Output of a DFT surrogate.

| formula | symmetry | system | functional | remark | result |
|---|---|---|---|---|---|
| As4S6 | Fd-3m | substitutional fluorine impurity at the sulfur site | an ML model of the study of a defect (r2SCAN+rVV10, against HSE06's band edges) | further charges may be stable | defect's formation energy in mid-gap, under the growth that favours it 1.13 eV |
| Al0.0625Ga0.9375As0.5625Sb0.4375/In0.75Al0.25As0.25P0.75 on In0.25Ga0.75As(001) | - | - | ML-HSE06 with spin–orbit coupling | this method failed a lab check | hole barrier from the first layer into the second 0.84 eV |
| cubic InP(100) on top of orthorhombic Ca2Sn(100) | - | - | ML-r2SCAN+rVV10 | this method failed a lab check | work of separation 1.64 J/m² |
| Ta3Ni | P42/n | (231) surface | ML-DFT (r2SCAN) | - | surface energy 2.82 J/m² |
| TaBeF7 | P21/c | - | ML-r2SCAN+rVV10 | - | bulk modulus 22.6 GPa |
| amorphous Si0.65Mg0.19Al0.16O1.73 | - | - | ML-r2SCAN+rVV10 | a learned potential made the glass | Young's modulus 81 GPa |
| amorphous calcium boron silicon aluminum oxynitride (Ca0.3B0.28Si0.26Al0.16O0.901N0.386) | - | - | ML-r2SCAN+rVV10 | a learned potential made the glass | density 2.68 g/cm³ |
| Ga(010) on Ta-ended Ta2B(001) (CuAl2 structure) | - | - | ML-r2SCAN+rVV10 | this method failed a lab check | work of separation 3.56 J/m² |
| YPtSb | F-43m | O on Sb's site | ML-DD-RSH-CAM | further charges may be stable | transition level above valence band (+1/0) 0.01 eV |
| Mg0.125Cd0.125Zn0.75O/CdZnO (6.25% Cd) on In0.3125Al0.6875N(0001) | - | - | ML-HSE06 with spin–orbit coupling | this method failed a lab check | hole barrier from the first layer into the second -0.10 eV |
| CsSc3Zr4P8 | P3m1 | - | ML-DFT (r2SCAN) | - | bulk modulus 85 GPa |
| cubic SrTiO3(100) on top of orthorhombic YSi(010) | - | - | ML-r2SCAN+rVV10 | this method failed a lab check | work of separation 2.35 J/m² |